GaTaSi₄P₂ (Pmmn), (0 1 0) face by ML-DFT-r2SCAN → E_vac − E_F 4.8 eV
TaPd₂/CdTe(001) Schottky junction by ML-r²SCAN with HSE06 band edges (remark: this method failed a lab check) → Φ_Bn 0.5 eV